According to ML-r2SCAN meta-GGA, Tl$_{4}$SbS$_{3}$ in I4/mmm, #139 has a ratio of absorption cross-section to particle volume for a small sphere suspended in water at wavelengths of 700 to 1350 nm of 7.17 μm²/μm³.
At the ML-r2SCAN meta-GGA level, YbGeP in C2/m shows a ratio of absorption cross-section to particle volume for a small sphere suspended in water at wavelengths of 700 to 1350 nm of 7.77 μm²/μm³.